Rough figures, taken from calculations and perturbed at random

| crystal | space group | case | theory | remark | result |
|---|---|---|---|---|---|
| monoclinic HfO2 | - | S occupying one O site directly beside La at a site normally held by Hf | approximate HSE06 | La_Hf–S_O(+5) may not be converged; the host may rearrange around La_Hf–S_O(+5); the host may rearrange around S_O(+6); S_O(+6) may not be converged; a level of La_Hf–S_O may be missing | defect-pair binding energy for La_Hf(-1) + S_O(+6) → La_Hf–S_O(+5) 1.14 eV |
| alpha-quartz GeO2 | P3121 | V_O vacancy | approximate HSE06 | at or just beyond a band edge in HSE06 | position of the 0/-1 level above the VBM 5.99 eV |